# Estimates from a network trained on simulations for real and hypothetical materials (not simulated directly)

With ML-r2SCAN+rVV10, we obtain for DySb3Se4S2 (P2_1/m) a cohesive energy of 3.80 eV/atom.